Machine-learning estimates for known or invented materials (not simulated directly):

formula	symmetry	system	method	remark	result
cubic CdSe(100)/RbErS2(0001) heterojunction	-	-	ML-r2SCAN+rVV10 with HSE06 band edges	4f levels left out	VBO (CdSe − RbErS2) -0.25 eV
a-As44Te32Se17S7	-	-	ML-r2SCAN+rVV10	a learned potential made the glass	Young's modulus of elasticity 18.1 GPa
CoTl2SiO4	P2_1/c, no. 14	-	ML-r2SCAN+U, with HSE06's ε∞	-	static dielectric constant κ 15.8
amorphous 35.2Ta2O5-24.8Y2O3-33.6MgO-6.4TiO2 (mol%)	-	-	ML-r2SCAN+rVV10	a learned potential made the glass	Young's modulus of elasticity 109 GPa
amorphous Hf48Al35Zn17 oxynitride with 46% N	-	-	ML-r2SCAN+rVV10	a learned potential made the glass	mass per unit volume 7.36 g/cm³
CsHo2Te3	F-43m	-	ML-DFT (r2SCAN)	-	G 18.7 GPa
Cs2CuAgTe2Se2	C2, no. 5	-	ML-r2SCAN+rVV10	-	r2SCAN-BTE orientationally averaged lattice thermal conductivity at room temperature in the isotopically pure limit 0.36 W/(m·K)
Cu2LaSe2	Pnma, no. 62	-	ML-DFT (r2SCAN)	-	G 33.3 GPa
amorphous Si56B44 oxynitride with 51% N	-	-	ML-r2SCAN+rVV10	a learned potential made the glass	ΔE_form -1.78 eV atom⁻¹
V4As3 on Ge(111)	-	-	ML-r2SCAN with HSE06 band edges	this method failed a lab check	electron injection barrier 0.65 eV
spherocobaltite (cobalt carbonate)	-	-	ML-hybrid DFT (HSE06)	-	formation enthalpy -1.47 eV atom⁻¹
In2PdTa2Hf	P4/mmm, no. 123	-	ML-DFT (r2SCAN)	-	predicted energy band gap 0.00 eV
MgCa3Ge2O8	C2, no. 5	(101) slab, from the bulk band edges	ML-hybrid DFT (HSE06)	-	ionization potential (IP) 6.84 eV
Hf0.8Pr0.2O1.9/GaN gate stack	-	-	ML-r2SCAN with hybrid band edges	a learned potential made the glass; this method failed a lab check; 4f levels left out	CBO (Hf0.8Pr0.2O1.9 − GaN) 1.83 eV
La3NiIr3	Imm2	-	ML-DFT (r2SCAN)	-	G 24.9 GPa
SrCu2O2(101) deposited on ThSiO4(110)	-	-	ML-r2SCAN+rVV10	this method failed a lab check	work of interfacial separation 1.00 J/m2